# Predictions of a model fitted to DFT for materials that may not exist

Task: estimate the ML-DFT (r2SCAN) result for Fe3PdP2 (Pmc2_1).
Answer: bare plasma frequency ωpl 1.54 eV

Task: estimate the ML-r2SCAN+rVV10 result for the Fm-3m DyH2(111)/P6_3/mmc Mo2GaC(0001) interface (remark: this method failed a lab check).
Answer: ideal work of separation 2.87 J/m2

Task: estimate the ML-DFT-PBEsol result for a (103) slab of Hf5Pb2C3 (I4/mmm).
Answer: vacuum work function 3.76 eV

Task: estimate the ML-r2SCAN+rVV10 result for a-Al0.73Si0.19Ba0.08O1.55 (remark: a learned potential made the glass).
Answer: formation energy per atom -3.19 eV/atom

Task: estimate the ML-r2SCAN+rVV10 with HSE06 band edges result for the Pd(100)/ML SnSe contact (remark: this method failed a lab check).
Answer: Ec − EF at the interface 0.62 eV

Task: estimate the ML-DFT (r2SCAN) result for amorphous phosphorus magnesium oxynitride (Mg/(P+Mg) = 0.11, N/(N+O) = 0.26) (remark: a learned potential made the glass).
Answer: low-frequency dielectric constant 5.58

Task: estimate the ML-DFT (r2SCAN) result for AcAsO4 (I4_1/a) (evaluated at temperature T = 300 K).
Answer: lattice thermal conductivity κl in the absence of isotopic disorder 5.8 W/(m·K)

Q: What does ML-DD-RSH-CAM give for substitutional manganese on the calcium site (Mn_Ca) in gittinsite (CaZrSi2O7) (remark: further charges may be stable)?
A: The transition level ε(0/1-) measured from the VBM is 6.61 eV.

Task: estimate the ML-r2SCAN+rVV10 result for the (011) surface of SrLa2Te4 (P21/c) (from the bulk band edges).
Answer: ionization potential 5.05 eV

Task: estimate the ML-DFT (r2SCAN) result for crystalline Cr3V on amorphous ZrO2 (remark: a learned potential made the glass).
Answer: unrelaxed work of separation 3.63 J/m2

Task: estimate the ML-DFT (r2SCAN) result for La4Ti3Ga18Fe15 (P-42c).
Answer: average linear thermal expansion coefficient at 300 K 12.3 ppm/°C

Task: estimate the ML-HSE06 + SOC result for the Ge/Hg0.125Zn0.6875Cd0.1875S interface, strained to Ge (110) (remark: this method failed a lab check).
Answer: valence-band offset (Ge minus Hg0.125Zn0.6875Cd0.1875S) 1.87 eV